Output of a DFT surrogate for known or invented materials

1. trigonal Pt$_{4}$Cu$_{3}$Al$_{2}$ (space group P-3m1, trigonal): ML-r²SCAN plasma frequency 5.76 eV
2. tetragonal Ir$_{2}$ZnGe (space group P4/mmm, tetragonal): ML-r²SCAN plasma frequency 5.74 eV
3. cubic VReCoGa (space group F-43m, cubic): ML-r²SCAN plasma frequency 1.81 eV
4. orthorhombic CaMnTi$_{2}$N$_{4}$ (space group Cmcm, orthorhombic): ML-r²SCAN plasma frequency 1.72 eV
5. rhombohedral Ca$_{3}$YZr$_{3}$Ag$_{4}$ (space group R-3m, rhombohedral): ML-r²SCAN plasma frequency 2.40 eV
6. orthorhombic Sr$_{3}$Cu$_{9}$Ga$_{2}$ (space group Immm, orthorhombic): ML-r²SCAN plasma frequency 4.19 eV
7. monoclinic ScLi$_{3}$Al (space group P2$_{1}$/m, monoclinic): ML-r²SCAN plasma frequency 3.00 eV
8. Ba2Mg12Cu7 (space group P-6): ML-r²SCAN plasma frequency 3.97 eV
9. AgIn2Te4 (space group I-4): ML-r2SCAN+rVV10 plasma frequency 2.56 eV
10. Ac8Bi4Pt3Se9 (space group P21/m): ML-r2SCAN+rVV10, from the Fermi surface mean plasma frequency 1.75 eV
11. rhombohedral Sc$_{4}$TiV$_{3}$P$_{8}$ (space group R-3m, rhombohedral): ML-r²SCAN plasma frequency 2.18 eV
12. orthorhombic AsMgGe$_{2}$ (space group Pnma, orthorhombic): ML-r²SCAN plasma frequency 3.26 eV
13. tetragonal Ti$_{10}$RhSnZn$_{4}$ (space group I422, tetragonal): ML-r²SCAN plasma frequency 1.79 eV
14. orthorhombic V$_{12}$CuGe$_{3}$ (space group Pmmm, orthorhombic): ML-r²SCAN plasma frequency 2.11 eV
15. GaFeCo2Pt3Rh (space group P3m1): ML-r²SCAN plasma frequency 5.16 eV
16. tetragonal SiRhNb$_{2}$ (space group P4/mmm, tetragonal): ML-r²SCAN plasma frequency 5.42 eV
17. cubic Sc$_{4}$NiAl (space group F-43m, cubic): ML-r²SCAN plasma energy in r2SCAN 1.36 eV
18. orthorhombic ordered Ba$_{0.5}$Ca$_{0.5}$Ag$_{5}$ (space group Pmmm, orthorhombic): ML-r²SCAN plasma frequency 5.32 eV
19. tetragonal MgTa$_{4}$Pt$_{5}$ (space group P4/mmm, tetragonal): ML-r²SCAN plasma frequency 5.61 eV
20. tetragonal ZrNbCo$_{5}$ (space group P4/mmm, tetragonal): ML-r²SCAN plasma frequency 3.50 eV
21. hexagonal Ce$_{5}$NiPb$_{3}$ (space group P6$_{3}$/mcm, hexagonal): ML-r²SCAN plasma frequency 1.40 eV
22. hexagonal HfCr$_{6}$Al$_{4}$ (space group P-6m2, hexagonal): ML-r²SCAN plasma frequency 1.75 eV
23. tetragonal Hf$_{3}$VPd$_{4}$Sn$_{4}$ (space group I-42m, tetragonal): ML-r²SCAN plasma frequency 1.27 eV
24. tetragonal Ru$_{2}$Pd (space group I4/mmm, tetragonal): ML-r²SCAN plasma frequency 7.01 eV
25. hexagonal Ti$_{6}$Mn$_{10}$V$_{6}$FePd (space group P-6m2, hexagonal): ML-r²SCAN plasma frequency 2.38 eV
26. monoclinic La$_{2}$CrPt$_{5}$ (space group C2, monoclinic): ML-r²SCAN plasma frequency 2.18 eV
27. orthorhombic Ti$_{3}$Zn$_{2}$Sn (space group Cmmm, orthorhombic): ML-r²SCAN plasma frequency 3.43 eV
28. tetragonal LaIrPdSi$_{2}$ (space group I-4m2, tetragonal): ML-r²SCAN plasma frequency 4.19 eV
29. tetragonal ScInGaSi$_{2}$Ir$_{3}$ (space group P4$_{2}$/mmc, tetragonal): ML-r²SCAN plasma frequency 4.30 eV
30. cubic N$_{6}$GeAl (space group Pm-3, cubic): ML-r²SCAN plasma frequency 2.50 eV
31. orthorhombic V$_{8}$Ga (space group Fmmm, orthorhombic): ML-r²SCAN plasma frequency 2.99 eV
32. cubic FeRuRhAl (space group F-43m, cubic): ML-r²SCAN plasma frequency 4.52 eV